{"compound": "HfRh on ZnO(10-10)", "method": "ML-r2SCAN with HSE06 band edges", "remark": "this method failed a lab check", "φBn [eV]": -0.30}
{"compound": "Ti9Ru2Pt4Pb12", "space_group": "Pbca", "method": "ML-r²SCAN", "predicted VBM–CBM gap [eV]": 0.00}
{"compound": "NiCdYbNa3Sb3", "space_group": "P-3, #147", "method": "ML-HSE06", "predicted VBM–CBM gap [eV]": 0.03}
{"compound": "film of Tl (0001) on LaOBr (001) (matlockite structure)", "method": "ML-r2SCAN+rVV10 with HSE06 band edges", "φBn [eV]": 1.00}
{"compound": "Ca3Ba9C4O20", "space_group": "R3m, #160", "method": "ML-r²SCAN", "electronic contribution to the dielectric constant": 3.31}
{"compound": "Ga8CdNi3O16 (110) surface", "space_group": "P-4m2, #115", "method": "ML-r²SCAN", "ionization potential (IP) [eV]": 5.50}
{"compound": "Ta3Tl on amorphous HfO2", "method": "ML-r²SCAN", "remark": "a learned potential made the glass", "unrelaxed work of separation [J/m²]": 1.35}
{"compound": "a-Zr0.6Ti0.4O1.22N0.52 on top of Ge", "method": "ML-r2SCAN with hybrid band edges", "remark": "a learned potential made the glass; this method failed a lab check", "CBO (insulator relative to the semiconductor) [eV]": 1.06}
{"compound": "amorphous Al85B15 oxynitride with 13% N", "method": "ML-r2SCAN+rVV10", "remark": "a learned potential made the glass", "ΔE_form [eV per atom]": -2.84}
{"compound": "yttrium scandate", "space_group": "P6_3cm, #185", "system": "Mn incorporated on the Y sublattice", "method": "ML-r2SCAN with HSE06 band edges", "remark": "further charges may be stable", "acceptor ionization energy (0/-1) [eV]": 2.67}
{"compound": "film of Pb (001) on PdCoO2 (01−12) (delafossite structure)", "method": "ML-r2SCAN+rVV10", "remark": "this method failed a lab check", "ideal work of separation (W_sep) [J/m²]": 1.23}
{"compound": "RbTeOF5", "space_group": "P1", "system": "(10-1) surface", "method": "ML-r2SCAN+U+rVV10", "ionization potential (IP) [eV]": 8.48}